Task: estimate the ML-r2SCAN result for Ba₃RaY₈Se₁₆O₄₈ in Pmn2₁.
Answer: static dielectric constant 10.8

Q: What does ML-r2SCAN+rVV10 give for Fm-3m Ag(110) on F-43m HfPdSn(110) (remark: this method failed a lab check)?
A: The work of separation is 2.43 J/m².

Task: estimate the ML-r2SCAN+U result for the MnTiGeO₅ (201) surface in Pnma.
Answer: ionization energy 5.81 eV

Q: What does ML-r2SCAN with HSE06 band edges give for NbIr on AlGaAs2(110) (remark: this method failed a lab check)?
A: The electron barrier is 0.77 eV.

Q: What does ML-r2SCAN give for ZrSn₃O₈ in Pmmm (temperature: 300)?
A: The mean lattice thermal conductivity with one isotope of each element at 300 K by the Boltzmann equation in r2SCAN is 34 W/(m K).

Q: What does ML-r2SCAN+rVV10 with HSE06 band edges give for Y(0001) bonded to Li₂O(110) (antifluorite type)?
A: The electron barrier is 2.22 eV.

Q: What does ML-r2SCAN give for HfZrBe₈N₈ in I2₁2₁2₁?
A: The mean electron effective mass is 0.70 m_e.

Q: What does ML-r2SCAN give for Ca₃SiO₄Cl₂ in P1̄?
A: The bulk modulus is 62 GPa.

Q: What does ML-r2SCAN+rVV10 with HSE06 band edges give for cubic Cs₂SnCl₆(111) covered by rhombohedral Bi₂Se₃(0001)?
A: The valence offset (film less substrate) is 2.15 eV.

Q: What does ML-r2SCAN+rVV10 give for the 3C-Ag(111)/hexagonal GaN(101̄0) interface (remark: this method failed a lab check)?
A: The work of separation is 1.49 J/m².

Task: estimate the ML-HSE06 result for interstitial H in HfO₂ in Pnma (remark: further charges may be stable).
Answer: transition level above valence band (+1/0) 4.24 eV

Q: What does ML-r2SCAN give for a stack with a mixed oxide of gadolinium (75%) and indium (25%) between amorphous SiO₂ and amorphous HfO₂ (remark: a learned potential made the glass; this method failed a lab check; the HfO2 is largely crystalline)?
A: The threshold shift is -0.368 V.

Task: estimate the ML-HSE06 result for Sc2Al3BiCl12 in C2/m.
Answer: electronic permittivity 3.21

Q: What does ML-r2SCAN give for La3Ir2PdSn3 in P-62m?
A: The predicted band gap is 0.00 eV.

Q: What does ML-r2SCAN on a learned potential's paths give for Cu vacancy diffusion in Ba₂CuZnO₂Se₂ in P3m1 (path: the easiest)?
A: The migration barrier is 0.91 eV.

Task: estimate the ML-r2SCAN+rVV10 result for Ni(001) bonded to Al-terminated Ti₂AlN(0001) (211 MAX type) (remark: this method failed a lab check).
Answer: work of separation 4.66 J/m²

Q: What does ML-r2SCAN give for Cu₂Ag₃Au₃ in Immm?
A: The shear modulus is 30.7 GPa.

Q: What does ML-r2SCAN+rVV10 with HSE06 band edges give for orthorhombic ZnSiN₂(100) covered by orthorhombic YBO₃(100)?
A: The valence offset (film less substrate) is -1.63 eV.

Q: What does ML-HSE06 give for Ca₂MnPbO₆ in Pmn2₁?
A: The electronic permittivity is 5.44.

Q: What does ML-r2SCAN give for the C₃₄H₁₈O₂ (221̄) surface in C2 (from the bulk band edges)?
A: The ionization energy is 5.42 eV.

Q: What does ML-r2SCAN+rVV10 give for Au(111) on Al-ended Ti2AlN(0001) (211 MAX structure) (remark: this method failed a lab check)?
A: The work of separation is 3.09 J/m².

Q: What does ML-r2SCAN+U give for Ca₃Ti₂Si₄O₁₄ in C2/c?
A: The predicted band gap is 1.59 eV.

Q: What does ML-r2SCAN+rVV10 give for the hexagonal Dy(101̄1)/h-YInO₃(101̄0) interface (remark: this method failed a lab check)?
A: The work of separation is 3.84 J/m².

Q: What does ML-r2SCAN give for the Co₃Sc/a-HfO₂ interface (remark: a learned potential made the glass; this method failed a lab check)?
A: The effective work function is 3.66 eV.

Q: What does ML-r2SCAN give for RbZnF₃ in Pm3̄m?
A: The shear modulus is 40.2 GPa.

Q: What does ML-HSE06 give for the (111) surface of SnF2 in Fm-3m (from the bulk band edges)?
A: The ionization energy is 6.38 eV.

Q: What does ML-HSE06 give for Li4AgF5 in R-3m?
A: The electronic permittivity is 2.37.

Task: estimate the ML-r2SCAN result for Y₃ZnGaS₇ in P6₃.
Answer: formation energy -1.80 eV/atom

Q: What does ML-r2SCAN give for CsGaP₂ in P4̄2₁m?
A: The predicted band gap is 1.57 eV.

Q: What does ML-r2SCAN give for RbAg(NO₃)₂ in Cc?
A: The mean electron effective mass is 3.5 m_e.

Task: estimate the ML model of a learned potential result for amorphous As78La22 oxide.
Answer: density 4.23 g/cm³

Q: What does ML-r2SCAN give for a neutral B vacancy in In2CoB2 in P4/mbm (B-rich)?
A: The formation energy is 0.01 eV.